Properties predicted by machine learning for known or invented materials (not first-principles results)

ML-r2SCAN+rVV10 with HSE06 band edges gives a PtGe (001) contact to BaO$_{2}$ (001) (remark: this method failed a lab check) an electron Schottky barrier of 2.13 eV.
ML-r2SCAN+rVV10 with HSE06 band edges gives Sb$_{2}$Te$_{3}$ monolayer/NiTe$_{2}$ (remark: this method failed a lab check) an electron Schottky barrier of 0.04 eV.
ML-HSEsol gives Au2AlBS4 (I-4) a predicted electronic band gap of 2.09 eV.
ML-RPBE predicts that the (112) face of BaInPdPtTl (No. 129) has a ΔE$_{ads}$(CO) at the RPBE level of -1.12 eV.